Co3Ir7 (P31m, trigonal), (0001) face / ML-r²SCAN / energy of adsorption of CO (r²SCAN meta-GGA) -2.0 eV
BiVO4 (P21/c, monoclinic), (011) face / ML-r²SCAN / ionization potential (IP) 7.4 eV
K4ZnCuS4 (Pccm, orthorhombic) / ML-HSE06 / estimated VBM–CBM gap 1.3 eV
Y2Al4CoNi5Pt7Rh (Amm2) / ML-r²SCAN / compression modulus 184 GPa
Sr9Ti8SnO27 (P-31m, trigonal) / ML-r²SCAN (remark: without LO-TO splitting) / highest Γ-point phonon frequency 839 cm⁻¹
interface of Cd0.3125Mg0.6875S0.8125Se0.1875 with In0.125Ga0.875As, strained to InP (110) / ML-HSE06 + spin-orbit coupling (remark: this method failed a lab check) / conduction band lineup (second layer measured from the first layer) -0.6 eV
ML InSe/Ga(010) / ML-r2SCAN+rVV10 / unrelaxed work of separation W_sep 0.4 J m-2
RuAl4 (I4/mmm, tetragonal), (105) face / ML-r²SCAN / work function 4.3 eV